Approximate values from a learned model.

According to ML-r2SCAN, Hf₂ZrTl₃P₃O₁₅ in P1̄, no. 2 has an effective mass of holes of 5.0 m0.
At the ML-r2SCAN level, KNaS in Pnma, no. 62 shows an effective mass of holes of 2.60 m0.
According to ML-r2SCAN, CsAgSnGe₂F₁₂ in P3̄1m, no. 162 has an effective mass of holes of 13.8 m0.
According to ML-r2SCAN+rVV10, C12H7ClFN3 in P-1 has an effective mass of holes of 6.6 m0.